crystal, space group, functional, energy difference between the first and second conduction bands [eV]
monoclinic Bi2PbBr2Cl2, C2/m, ML-r²SCAN+rVV10, 0.66
Li2KYF6, Fm-3m, ML-DFT-r2SCAN, 1.03
triclinic Cu2Li2Si5O13, P-1, ML-DFT-r2SCAN, 0.05
orthorhombic CaAgTl2Br5, Cmc21, ML-r²SCAN+rVV10, 0.29
ZrCd2Ru3Br18, P31m, ML-r²SCAN+rVV10, 0.14
tetragonal Al2MgSe4, I-4, ML-r²SCAN+rVV10, 0.37
monoclinic Ga2CsH3As2O10, P21/c, ML-DFT-r2SCAN, 1.39
monoclinic V2Hg3O6, C2/m, ML-DFT-r2SCAN, 0.57
C24H30Cr2O18P6, P-1, ML-r²SCAN+rVV10, 0.05
C34H35Ta3O2, P1, ML-r²SCAN+rVV10, 0.10
Fr2KI3, P-3m1, ML-r²SCAN+rVV10, 1.11
monoclinic C8H16N2Sr2S2, P21/c, ML-r²SCAN+rVV10, 0.02
trigonal ordered Cs1.5Na0.5CrO4, P-3m1, ML-DFT-r2SCAN, 0.01
monoclinic SnTlKS2, C2/m, ML-r²SCAN+rVV10, 0.66
monoclinic Mg3K2S4, P2/c, ML-r²SCAN+rVV10, 0.78
hexagonal KF3, P6122, ML-DFT-r2SCAN, 0.02
triclinic Cu4Sr5Sb2SO3, P-1, ML-r²SCAN+rVV10, 0.35
RbScSiO4, P31c, ML-DFT-r2SCAN, 0.44
MgSiAsP, Cc, ML-r²SCAN+rVV10, 0.74
triclinic C13H14O4, P-1, ML-r²SCAN+rVV10, 0.06
triclinic ordered LaMgAl0.5Ga0.5Te2S2, P-1, ML-r²SCAN+rVV10, 0.33
triclinic ordered Ba1.5Ca1.5AsN, P-1, ML-DFT-r2SCAN, 0.25
monoclinic Al2CsH3P2O10, P21/c, ML-DFT-r2SCAN, 1.18
monoclinic H36BrN24Cl3, P21/c, ML-r²SCAN+rVV10, 0.07
TaSb3O8, Pc, ML-DFT-r2SCAN, 0.37
orthorhombic Pb4IF7, Cmcm, ML-DFT-r2SCAN, 0.26
C18H16BrNO, P21, ML-r²SCAN+rVV10, 0.00
rhombohedral CaTl3Rb3Br8, R-3m, ML-r²SCAN+rVV10, 0.40
hexagonal AgF3 (silver(III) fluoride), P6122, ML-DFT-r2SCAN, 0.05
Tl2CdSnTe4, I-42m, ML-r²SCAN+rVV10, 1.20
trigonal AlNa2KH8, P-3m1, ML-r²SCAN+rVV10, 2.31
trigonal NbInS4, P-3m1, ML-r²SCAN+rVV10, 0.53